Estimated by a model fitted to DFT

ML-estimated r2SCAN predicts that interstitial H atoms carrying total charge -1 in SiO2 (α-quartz) has a migration barrier of 0.75 eV. ML-predicted HSE06 gives interstitially diffusing Mg carrying total charge 0 in ZrO2 (monoclinic) a migration barrier of 2.15 eV.